A fitted model's guesses for real and hypothetical materials

Within ML-r2SCAN+U, TaCrCa2O6 in Fm-3m, #225 is found to have a distance to the next conduction band of its spin of 0.38 eV.
Within ML-r2SCAN+rVV10, C10H8CuN2O6V2 in P-1, #2 is found to have a distance to the next conduction band of its spin of 0.14 eV.
AlRu2VO6 in P1 was studied in ML-r2SCAN+U, where its distance to the next conduction band of its spin equals 0.21 eV.
HgGd2O4 in C2/m, #12 was studied in ML-DFT (r2SCAN), where its distance to the next conduction band of its spin equals 0.59 eV.
Within ML-DFT (r2SCAN), RuAgRbF6 in P312, #149 is found to have a distance to the next conduction band of its spin of 0.01 eV.
Ca2CrNbO6 in P21/m was studied in ML-r2SCAN+U, where its distance to the next conduction band of its spin equals 0.11 eV.
Nb4Mn6AgO18 in P3, #143 was studied in ML-r2SCAN+U, where its distance to the next conduction band of its spin equals 0.10 eV.
ZnFeSe2O8 in I-4m2, #119 was studied in ML-r2SCAN+U, where its distance to the next conduction band of its spin equals 1.27 eV.
Within ML-r2SCAN+U+rVV10, VCl4 in P42/mnm, #136 is found to have a distance to the next conduction band of its spin of 0.01 eV.
Within ML-DFT (r2SCAN), Sr3MoN4 in Pmn21 is found to have a distance to the next conduction band of its spin of 0.04 eV.
Within ML-r2SCAN+U, Ca2CrAsO6 in P21 is found to have a distance to the next conduction band of its spin of 0.19 eV.
Within ML-r2SCAN+U, RuInSbO6 in P312, #149 is found to have a distance to the next conduction band of its spin of 0.07 eV.
Within ML-r2SCAN+U+rVV10, ordered Cs0.5Rb0.5MgCrBr6 in P1, #1 is found to have a distance to the next conduction band of its spin of 0.02 eV.
Within ML-r2SCAN+U, Co2O2F3 in Cm, #8 is found to have a distance to the next conduction band of its spin of 0.21 eV.
SrCoF4 in I41/a was studied in ML-r2SCAN+U, where its distance to the next conduction band of its spin equals 0.02 eV.
ReSi2As2PO15 in P-1, #2 was studied in ML-DFT (r2SCAN), where its distance to the next conduction band of its spin equals 0.02 eV.
MnAg2F6 in P42/mnm, #136 was studied in ML-r2SCAN+U, where its distance to the next conduction band of its spin equals 0.02 eV.
CsRbMnBr4 in P21/m was studied in ML-r2SCAN+U+rVV10, where its distance to the next conduction band of its spin equals 0.35 eV.
Within ML-r2SCAN+U, OsFeGdYbO6 in P21/c, #14 is found to have a distance to the next conduction band of its spin of 0.00 eV.
Within ML-r2SCAN+U, CeMn2Ge4O12 in P4/nbm is found to have a distance to the next conduction band of its spin of 0.00 eV.
Within ML-r2SCAN+U+rVV10, Ga2CrCl8 in R-3, #148 is found to have a distance to the next conduction band of its spin of 0.83 eV.
Within ML-DFT (r2SCAN), RbCr3Se5 in C2/m is found to have a distance to the next conduction band of its spin of 0.06 eV.
Within ML-DFT (r2SCAN), UCaNa2O4 in I-4m2, #119 is found to have a distance to the next conduction band of its spin of 0.08 eV.
In6U2ScCl24 in Pba2, #32 was studied in ML-r2SCAN+U+rVV10, where its distance to the next conduction band of its spin equals 0.02 eV.
Within ML-r2SCAN+rVV10, C11H9MnN2O6P in P-1, #2 is found to have a distance to the next conduction band of its spin of 0.08 eV.
C4K2CoN2O5S in P21 was studied in ML-r2SCAN+rVV10, where its distance to the next conduction band of its spin equals 0.01 eV.
Within ML-r2SCAN+U, PdCoCaO4 in Imma, #74 is found to have a distance to the next conduction band of its spin of 0.14 eV.
Cu2HgB2O6 in P21/c was studied in ML-DFT (r2SCAN), where its distance to the next conduction band of its spin equals 0.00 eV.
LiNpF6 in Fm-3m was studied in ML-DFT (r2SCAN), where its distance to the next conduction band of its spin equals 0.01 eV.
V3NiTlS8 in C2/m, #12 was studied in ML-r2SCAN+U, where its distance to the next conduction band of its spin equals 0.03 eV.
Within ML-DFT (r2SCAN), Na5Cr3Ga2Te7S3 in P-1 is found to have a distance to the next conduction band of its spin of 0.05 eV.
C18H28MnN6Te2S2 in P-1, #2 was studied in ML-r2SCAN+rVV10, where its distance to the next conduction band of its spin equals 0.15 eV.